# Neural-network predictions (not calculations)

Calculations on C8H24F6N7NiSb (P-1) with ML-r²SCAN+rVV10 yield a rigidity modulus of 7.5 GPa.